Approximate values from a learned model for real and hypothetical materials (not simulated directly).

Hf₀.₆₈Si₀.₂₂Ba₀.₁O₁.₉ glass | ML-r2SCAN+rVV10 (remark: a learned potential made the glass) | Young's modulus (Y): 108 GPa